{"compound": "LaHo3(BO3)4", "space_group": "No. 4", "method": "ML-DFT-HSE06", "remark": "4f levels left out", "estimated bandgap [eV]": 6.9}
{"compound": "intermetallic NbCoRhZn", "space_group": "No. 119", "method": "ML-DFT-r2SCAN", "bulk modulus [GPa]": 202}
{"compound": "K2VSbSe2S3", "space_group": "No. 40", "method": "ML-r2SCAN+rVV10", "ΔEf [eV atom⁻¹]": -1.0}
{"compound": "Zn2AlNbS4", "space_group": "I-4", "method": "ML-r2SCAN, quasi-harmonic to first order", "direction-averaged linear expansion coefficient αL(300 K) computed with the r2SCAN functional [×10⁻⁶ K⁻¹]": 6}
{"compound": "CaSc17B36", "space_group": "R-3m", "method": "ML-DFT-r2SCAN", "ΔEf [eV atom⁻¹]": -0.9}
{"compound": "FePt2TaO8 (iron platinum tantalum oxide)", "space_group": "No. 71", "method": "ML-r2SCAN+U", "remark": "without LO-TO splitting", "top zone-centre optical mode [cm⁻¹]": 798}
{"compound": "RbKNpCl6 (rubidium potassium neptunium chloride)", "space_group": "No. 163", "method": "ML-r2SCAN+U", "average electron effective mass [m_0]": 45}
{"compound": "amorphous 72SiO2-28SnO2 (mol%)", "method": "ML-r2SCAN+rVV10", "remark": "a learned potential made the glass", "Young's modulus [GPa]": 69}
{"compound": "NaNiF6 (sodium nickel fluoride)", "space_group": "No. 2", "system": "neutral sodium vacancy defect (Vac_{Na}), Na-rich", "method": "ML-DFT-r2SCAN", "formation energy E_f [eV]": 7.2}
{"compound": "RbBaI3", "space_group": "P63/mmc", "system": "(10-10) surface, from the bulk band edges", "method": "ML-r2SCAN+U+rVV10", "valence band maximum below the vacuum level [eV]": 5.7}
{"compound": "Hf8Se3In", "space_group": "No. 12", "method": "ML-DFT-r2SCAN", "estimated bandgap [eV]": 0.0}
{"compound": "KGdSeS", "space_group": "No. 160", "system": "substitutional barium on the gadolinium site (Ba_{Gd}), in the growth that favours it most", "method": "ML-r2SCAN+rVV10 with HSE06 band edges", "remark": "further charges may be stable", "defect formation energy at mid-gap [eV]": 0.6}
{"compound": "FeSi2As", "space_group": "No. 156", "method": "ML-r2SCAN, quasi-harmonic to first order", "direction-averaged linear expansion coefficient αL(300 K) computed with the r2SCAN functional [×10⁻⁶ K⁻¹]": 7}
{"compound": "TiPd4B3 (titanium palladium boride)", "space_group": "No. 139", "method": "ML-DFT-r2SCAN", "ΔEf [eV atom⁻¹]": -0.2}
{"compound": "CaIn2O2", "space_group": "R3m", "method": "ML-DFT-r2SCAN", "remark": "without LO-TO splitting", "top zone-centre optical mode [cm⁻¹]": 454}
{"compound": "Al(100) on a CoCr2O4(110) substrate", "method": "ML-r2SCAN+rVV10 with HSE06 band edges", "remark": "this method failed a lab check", "n-type barrier height [eV]": 1.5}